formula, symmetry, system, theory, remark, result
BeCrVO4, P4122, (100) surface, ML-RPBE, -, nitrogen adsorption energy calculated with the RPBE functional 0.1 eV
LiMg5B12, P6/mmm, (0001) surface, ML-r2SCAN meta-GGA, -, work function Φ 3.3 eV
beta-dibarium titanate, -, "C_O center, defect formation energy minimized over growth conditions", ML-r2SCAN with HSE06 band edges, further charges may be stable, defect formation energy at mid-gap 3.2 eV
Li-In-Fe-Au compound LiIn6Fe3Au2, #5, (011) slab, ML-r2SCAN meta-GGA, -, surface energy γ 0.8 J m-2